MgAg₃Zn (P6̄2m, #189), (101̄0)-oriented surface / ML-r2SCAN / γ_surf: 0.96 J/m2
PdNb₂O₆ (C2/c, #15), (110)-oriented surface / ML-r2SCAN / γ_surf: 0.76 J/m2
Pt3SnBi2 (Cmcm), (100) surface / ML-r2SCAN / γ_surf: 0.76 J/m2
Rh₂CrAl (Fm3̄m, #225), (331)-oriented surface / ML-r2SCAN / γ_surf: 2.28 J/m2
Li₂CaMg₂Ge₂ (R3̄m, #166), (011̄2)-oriented surface / ML-r²SCAN+rVV10 / γ_surf: 0.92 J/m2
TaCuTe4 (P1), (010) surface / ML-r²SCAN+rVV10 / γ_surf: 0.24 J/m2
HfAl2 (Cmcm), (100) surface / ML-r2SCAN / γ_surf: 1.83 J/m2
TlBa2RuO6 (C2/m), (120) surface / ML-r2SCAN / γ_surf: 0.91 J/m2
YPt2Ga (P4/mmm), (111) surface / ML-r²SCAN+rVV10 / γ_surf: 1.30 J/m2
Y₁₃Lu₃Sn₃S₆O₄₈ (I4̄, #82), (102)-oriented surface / ML-r2SCAN / γ_surf: 1.17 J/m2
Cr₂YO₃ (C2/m, #12), (101̄)-oriented surface / ML-r²SCAN+rVV10 / γ_surf: 1.21 J/m2
Li₃LaSc₂Te₃ (Cmmm, #65), (100)-oriented surface / ML-r²SCAN+rVV10 / γ_surf: 0.72 J/m2
TbMnSi (P4/nmm, #129), (001)-oriented surface / ML-r²SCAN+rVV10 / γ_surf: 1.05 J/m2
Ti₈Hf (Fm3̄m, #225), (100)-oriented surface / ML-r2SCAN / γ_surf: 1.76 J/m2
Mg₂Mn₂Sn₅Pb₅ (C222₁, #20), (130)-oriented surface / ML-r2SCAN / γ_surf: 0.47 J/m2
strontium hafnium sulfide (SrHfS₃) (Pnma, #62), (001)-oriented surface / ML-r²SCAN+rVV10 / γ_surf: 0.84 J/m2